# Values estimated by a neural network for materials that may not exist

1. monolayer ZrS2 on HfSiS: ML-r2SCAN+rVV10 unrelaxed work of adhesion 0.3 J m⁻²
2. ML bismuth oxyiodide contacted by tantalum diselenide: ML-r2SCAN+rVV10 unrelaxed work of adhesion 0.2 J m⁻²